TaSe2–1L SnS interface
functional: ML-r2SCAN+rVV10
unrelaxed work of adhesion: 0.38 J/m^2

monolayer SnSe2 on Pd(110)
functional: ML-r2SCAN+rVV10 with HSE06 band edges
remark: this method failed a lab check
Schottky barrier Φn: 0.18 eV

Cu(110)–1L BiOCl interface
functional: ML-r2SCAN+rVV10 with HSE06 band edges
remark: this method failed a lab check
Schottky barrier Φn: -0.43 eV

amorphous SiYMgON (22.7 at.% Si, 12.2 at.% Y, 7.2 at.% Mg, 31.8 at.% O and 26.1 at.% N)
functional: ML-r2SCAN meta-GGA
remark: a learned potential made the glass
ε(0): 11.9

Sc3Cu3P4 in I-43d, cubic
functional: ML-DFT (PBEsol)
bulk modulus: 121 GPa

YZnPO in R-3m, rhombohedral
functional: ML-r2SCAN meta-GGA
static dielectric constant κ: 17.3

Y4Pt9Al24 in Amm2, orthorhombic
functional: ML-r2SCAN meta-GGA
bulk modulus: 132 GPa

Mg3HgO4 in P-43m, Mg migration by the vacancy mechanism, charge: 2, path: the easiest
functional: ML-r2SCAN+rVV10 on a learned potential's paths
migration barrier: 1.31 eV

In0.125Ga0.875As0.3125Sb0.6875/In0.875Ga0.125As heterostructure on InP(110)
functional: ML-HSE06 with spin–orbit coupling
remark: this method failed a lab check
conduction band step from the first layer to the second layer: -0.64 eV

crystalline Ti3Hf on amorphous SiO2
functional: ML-r2SCAN meta-GGA
remark: a learned potential made the glass; this method failed a lab check
effective work function of the metal on the dielectric: 3.64 eV

MgMn2(PO4)2 in P1, triclinic, neutral vacancy on the magnesium sublattice, Mg-rich
functional: ML-r2SCAN+U
ΔEf: 7.06 eV

As4O6 in P21/m, monoclinic, (011)-oriented surface
functional: ML-r2SCAN+rVV10
ionization energy: 6.34 eV